# ML estimates for known or invented materials (not first-principles results)

At the ML-r2SCAN level, PdLi2O2 (Immm) shows a hole mass of 2.4 m_e.

At the ML-r2SCAN+rVV10 level, C13H8Cu2N3O4 (Cc) shows a hole mass of 14 m_e.

According to ML-r2SCAN+rVV10, GeSBr2 (Pnna) has a hole mass of 3 m_e.

At the ML-r2SCAN level, Li2PO3F (R-3) shows a hole mass of 17 m_e.

At the ML-r2SCAN+rVV10 level, PbBa3S4 (Pm-3m) shows a hole mass of 0.23 m_e.

At the ML model of a calculation of effective masses (r2SCAN on HSE06's structure, without spin-orbit coupling) level, Al2MgSiN4 (I-42m) shows a mean hole mass of 1.8 mₑ.

At the ML-r2SCAN level, Tc2Ga3Tl3Na10O15 (C2/m) shows a hole mass of 9 m_e.

According to ML-r2SCAN+U, Ca2LaWO6 (P21/c) has a hole mass of 5 m_e.

At the ML-r2SCAN+rVV10 level, BiBa3P (P2_1/c) shows a hole mass of 1.7 m_e.

At the ML-r2SCAN+rVV10 level, H18C15N2O (P-1) shows a hole mass of 9 m_e.

According to ML-r2SCAN+rVV10, PbGe5O12 (Cm) has a hole mass of 2.5 m_e.

At the ML-r2SCAN+rVV10 level, zirconyl oxalate (P-1) shows a hole mass of 2.7 m_e.

At the ML-r2SCAN level, Ra2SiO4 (P-1) shows a hole mass of 7 m_e.

According to ML-r2SCAN+rVV10, C6H8CdClO3P (C2/c) has a hole mass of 5 m_e.

According to ML-r2SCAN+rVV10, Rb3TlTe2O6 (Pm-3n) has a hole mass of 1.1 m_e.

According to ML-r2SCAN, Lu3O2F5 (Pnma) has a hole mass of 3 m_e.